# Properties predicted by machine learning for possibly hypothetical materials (not simulated directly)

- non-crystalline niobium-antimony-selenium (43 at.% Nb, 9 at.% Sb and 48 at.% Se): ML-DFT (r2SCAN) (remark: a learned potential made the glass) DC dielectric constant 19.3
- cubic MgPd(110) contact on orthorhombic BiNbO₄(010): ML-r2SCAN+rVV10 with HSE06 band edges (remark: this method failed a lab check) Φ_Bn 1.07 eV